A fitted model's guesses for real and hypothetical materials (not calculations):

[ML-r²SCAN] MoSi metallic glass (atomic ratio Mo:Si = 77:23) (remark: a learned potential made the glass): ΔE_form = 0.02 eV atom⁻¹
[ML-r2SCAN+rVV10] a-Zn–In–Ga–O (17.4 at.% Zn, 14.3 at.% In, 11.7 at.% Ga and 56.5 at.% O) (remark: a learned potential made the glass): ΔE_form = -1.76 eV atom⁻¹
[ML-r2SCAN+rVV10] a-Ge–Si–O (30 at.% Ge, 3.3 at.% Si and 66.7 at.% O) (remark: a learned potential made the glass): ΔE_form = -1.84 eV atom⁻¹
[ML-r2SCAN+rVV10] a-PS (atomic ratio P:S = 33:67) (remark: a learned potential made the glass): ΔE_form = -0.13 eV atom⁻¹
[ML-r2SCAN+rVV10] a-Ti–Te–O (29.3 at.% Ti, 4 at.% Te and 66.7 at.% O) (remark: a learned potential made the glass): ΔE_form = -3.02 eV atom⁻¹
[ML-r2SCAN+rVV10] amorphous La62Al20Si18 oxide (remark: a learned potential made the glass): ΔE_form = -3.55 eV atom⁻¹
[ML-r2SCAN+rVV10] a-GaSbTeSe (atomic ratio Ga:Sb:Te:Se = 11:28:51:10) (remark: a learned potential made the glass): ΔE_form = -0.12 eV atom⁻¹
[ML-r2SCAN+rVV10] a-Bi–Sn–O (32.1 at.% Bi, 6.6 at.% Sn and 61.3 at.% O) (remark: a learned potential made the glass): ΔE_form = -1.39 eV atom⁻¹
[ML-r2SCAN+rVV10] amorphous Ge36Ga64 (remark: a learned potential made the glass): ΔE_form = 0.17 eV atom⁻¹
[ML-r2SCAN+rVV10] amorphous Si54C46 at 2.266 g/cm³ (remark: a learned potential made the glass): ΔE_form = 0.36 eV atom⁻¹
[ML-r2SCAN+rVV10] a-Zr–Al–Ti–O–N (19.7 at.% Zr, 11.7 at.% Al, 8.9 at.% Ti, 29.9 at.% O and 29.9 at.% N) (remark: a learned potential made the glass): ΔE_form = -2.47 eV atom⁻¹
[ML-r2SCAN+rVV10] a-AsSbS (atomic ratio As:Sb:S = 33:47:20) (remark: a learned potential made the glass): ΔE_form = 0.03 eV atom⁻¹
[ML-r2SCAN+rVV10] a-Zn–W–O (30.6 at.% Zn, 9.7 at.% W and 59.7 at.% O) (remark: a learned potential made the glass): ΔE_form = -1.83 eV atom⁻¹
[ML-r2SCAN+rVV10] a-B–K–Si–Ti–O (21.1 at.% B, 9.1 at.% K, 5.8 at.% Si, 5.4 at.% Ti and 58.6 at.% O) (remark: a learned potential made the glass): ΔE_form = -2.69 eV atom⁻¹
[ML-r2SCAN+rVV10] a-Hf–Si–Y–O (15.4 at.% Hf, 10.1 at.% Si, 9.4 at.% Y and 65.1 at.% O) (remark: a learned potential made the glass): ΔE_form = -3.55 eV atom⁻¹
[ML-r2SCAN+rVV10] a-Si–B–Al–O (24.87 at.% Si, 9.46 at.% B, 0.7 at.% Al and 64.97 at.% O) (remark: a learned potential made the glass): ΔE_form = -2.87 eV atom⁻¹
[ML-r2SCAN+rVV10] amorphous Si69Ni31 oxynitride with 50% N (remark: a learned potential made the glass): ΔE_form = -1.70 eV atom⁻¹
[ML-r2SCAN+rVV10] amorphous Ag65Si19Ga16 oxide (remark: a learned potential made the glass): ΔE_form = -1.50 eV atom⁻¹
[ML-r2SCAN+rVV10] a-Si–Al–Nb–Ti–O (14.9 at.% Si, 10.5 at.% Al, 6.8 at.% Nb, 1.7 at.% Ti and 66 at.% O) (remark: a learned potential made the glass): ΔE_form = -2.99 eV atom⁻¹
[ML-r2SCAN+rVV10] a-Pb–Ba–Zr–O (23.2 at.% Pb, 21.7 at.% Ba, 3.4 at.% Zr and 51.7 at.% O) (remark: a learned potential made the glass): ΔE_form = -2.15 eV atom⁻¹
[ML-r2SCAN+rVV10] a-SiB₀.₆₃₉C₀.₇₅N₀.₃₈₉ (2.286 g/cm3) (remark: a learned potential made the glass): ΔE_form = 0.04 eV atom⁻¹
[ML-r2SCAN+rVV10] a-Nb–Hf–O (17.9 at.% Nb, 12.4 at.% Hf and 69.7 at.% O) (remark: a learned potential made the glass): ΔE_form = -3.18 eV atom⁻¹
[ML-r2SCAN+rVV10] a-GeAsSe (atomic ratio Ge:As:Se = 53:23:24) (remark: a learned potential made the glass): ΔE_form = 0.03 eV atom⁻¹
[ML-r2SCAN+rVV10] amorphous In83Mo17 oxide (remark: a learned potential made the glass): ΔE_form = -1.90 eV atom⁻¹
[ML-r2SCAN+rVV10] a-SiN₂.₁₂₅ (2.413 g/cm3) (remark: a learned potential made the glass): ΔE_form = -0.60 eV atom⁻¹
[ML-r2SCAN+rVV10] amorphous Ta39S22Se24Te15 (remark: a learned potential made the glass): ΔE_form = -0.70 eV atom⁻¹
[ML-r2SCAN+rVV10] a-La–Si–Zn–Ti–O (18.7 at.% La, 13.5 at.% Si, 3 at.% Zn, 2.2 at.% Ti and 62.5 at.% O) (remark: a learned potential made the glass): ΔE_form = -3.38 eV atom⁻¹
[ML-r2SCAN+rVV10] a-B–Al–Ba–Si–O (26.1 at.% B, 6.5 at.% Al, 6.1 at.% Ba, 2 at.% Si and 59.2 at.% O) (remark: a learned potential made the glass): ΔE_form = -2.82 eV atom⁻¹
[ML-r2SCAN+rVV10] a-AlTe (atomic ratio Al:Te = 26:74) (remark: a learned potential made the glass): ΔE_form = -0.20 eV atom⁻¹
[ML-r²SCAN] amorphous Ni71Nb22Zr7 (remark: a learned potential made the glass): ΔE_form = -0.15 eV atom⁻¹
[ML-r2SCAN+rVV10] a-Sr–O–N (56.9 at.% Sr, 15.5 at.% O and 27.6 at.% N) (remark: a learned potential made the glass): ΔE_form = -1.36 eV atom⁻¹
[ML-r2SCAN+rVV10] As0.37Te0.07Se0.49S0.07 glass (remark: a learned potential made the glass): ΔE_form = -0.01 eV atom⁻¹